Crystal  Theory  Remark  Electron barrier from the first layer into the second [eV]
interface of ZnS0.25Se0.5Te0.25 with AlAs, coherently strained to (001)-oriented GaAs  ML-HSE06 with spin–orbit coupling  this method failed a lab check  0.09
interface of Al0.875Ga0.125As0.9375Sb0.0625 with Ge, coherently strained to (001)-oriented Ge  ML-HSE06 with spin–orbit coupling  this method failed a lab check  -0.04
interface of Ge with Al0.1875Ga0.8125As0.8125Sb0.1875, coherently strained to (001)-oriented Si0.75Ge0.25  ML-HSE06 with spin–orbit coupling  this method failed a lab check  0.02
interface of AlAs0.5P0.5 with In0.1875Al0.8125P0.875Sb0.125, coherently strained to (001)-oriented GaAs  ML-HSE06 with spin–orbit coupling  this method failed a lab check  0.05
interface of In0.8125Ga0.1875As with In0.0625Al0.9375P, coherently strained to (001)-oriented AlAs0.375P0.625  ML-HSE06 with spin–orbit coupling  this method failed a lab check  0.31
interface of In0.75Ga0.25As0.5625P0.4375 with In0.625Al0.1875Ga0.1875As0.875Sb0.125, coherently strained to (001)-oriented GaSb  ML-HSE06 with spin–orbit coupling  this method failed a lab check  0.05
In0.6875Al0.3125As0.875P0.125/Hg0.5625Zn0.4375S0.8125Te0.1875 on InP(001)  ML-HSE06 with spin–orbit coupling  this method failed a lab check  -0.55
interface of Al0.3125Ga0.6875As with ZnSe0.8125Te0.1875, coherently strained to (001)-oriented GaAs0.875P0.125  ML-HSE06 with spin–orbit coupling  this method failed a lab check  -0.16
In0.1875Al0.125Ga0.6875As/Al0.0625Ga0.9375As0.75P0.25 on GaAs(001)  ML-HSE06 with spin–orbit coupling  this method failed a lab check  0.23
interface of In0.25Al0.5625Ga0.1875As with In0.875Ga0.125P, coherently strained to (001)-oriented InP  ML-HSE06 with spin–orbit coupling  this method failed a lab check  -0.33
interface of In0.125Al0.375Ga0.5N with In0.1875Al0.0625Ga0.75N, coherently strained to (0001)-oriented GaN  ML-HSE06 with spin–orbit coupling  this method failed a lab check  -0.49
GaAs/In0.375Al0.125Ga0.5As on ZnS0.25Te0.75(110)  ML-HSE06 with spin–orbit coupling  this method failed a lab check  0.08
interface of Al0.5625Ga0.4375As with In0.375Al0.625P, coherently strained to (001)-oriented GaAs  ML-HSE06 with spin–orbit coupling  this method failed a lab check  -0.32
interface of Zn0.5625Cd0.4375S0.3125Se0.6875 with Al0.5Ga0.5As, coherently strained to (001)-oriented In0.3125Ga0.6875As  ML-HSE06 with spin–orbit coupling  this method failed a lab check  0.62
interface of GaN with Mg0.1875Cd0.1875Zn0.625O, coherently strained to (0001)-oriented Mg0.3125Zn0.6875O  ML-HSE06 with spin–orbit coupling  this method failed a lab check  -0.52
interface of Al0.6875Ga0.3125As with In0.5625Al0.0625Ga0.375P, coherently strained to (001)-oriented GaAs  ML-HSE06 with spin–orbit coupling  this method failed a lab check  -0.15
interface of Al0.9375Ga0.0625Sb with Al0.8125Ga0.1875Sb, coherently strained to (001)-oriented In0.125Al0.875Sb  ML-HSE06 with spin–orbit coupling  this method failed a lab check  -0.01
interface of AlAs0.75Sb0.25 with Al0.375Ga0.625As, coherently strained to (110)-oriented Ge  ML-HSE06 with spin–orbit coupling  this method failed a lab check  0.37
In0.125Ga0.875As/In0.125Al0.875As on AlAs(001)  ML-HSE06 with spin–orbit coupling  this method failed a lab check  0.33
interface of ZnTe with AlAs, coherently strained to (001)-oriented InAs  ML-HSE06 with spin–orbit coupling  this method failed a lab check  -0.71
interface of InAs0.9375Sb0.0625 with AlP, coherently strained to (001)-oriented GaAs  ML-HSE06 with spin–orbit coupling  this method failed a lab check  0.36
interface of Hg0.25Zn0.75Te with GaAs0.125Sb0.875, coherently strained to (001)-oriented InP  ML-HSE06 with spin–orbit coupling  this method failed a lab check  -0.18
interface of In0.625Al0.375As with Zn0.75Mg0.25S0.25Se0.75, coherently strained to (001)-oriented InP  ML-HSE06 with spin–orbit coupling  this method failed a lab check  0.29
Hg0.625Mg0.375Te/CdSe0.5625Te0.4375 on Zn0.0625Mg0.9375Te(001)  ML-HSE06 with spin–orbit coupling  this method failed a lab check  0.03
interface of In0.0625Ga0.9375Sb with In0.125Al0.625Ga0.25Sb, coherently strained to (001)-oriented GaSb  ML-HSE06 with spin–orbit coupling  this method failed a lab check  0.51
interface of Zn0.4375Cd0.5625Se with In0.4375Al0.4375Ga0.125P, coherently strained to (001)-oriented InP  ML-HSE06 with spin–orbit coupling  this method failed a lab check  0.46
Si0.375Ge0.625/Si0.75Ge0.25 on Si(001)  ML-HSE06 with spin–orbit coupling  this method failed a lab check  -0.14
interface of In0.4375Ga0.5625As with Zn0.8125Mg0.1875S0.125Se0.875, coherently strained to (001)-oriented GaAs  ML-HSE06 with spin–orbit coupling  this method failed a lab check  0.51
interface of In0.375Al0.375Ga0.25As with Al0.375Ga0.625As0.5625Sb0.4375, coherently strained to (110)-oriented InP  ML-HSE06 with spin–orbit coupling  this method failed a lab check  0.41
interface of ZnTe with Si0.59375Ge0.40625, coherently strained to (001)-oriented Zn0.3125Mg0.6875S  ML-HSE06 with spin–orbit coupling  this method failed a lab check  -0.57
InP/Ga0.125Al0.875As on InP(110)  ML-HSE06 with spin–orbit coupling  this method failed a lab check  0.46
InAs/In0.625Al0.25Ga0.125As0.8125P0.1875 on InAs(001)  ML-HSE06 with spin–orbit coupling  this method failed a lab check  0.40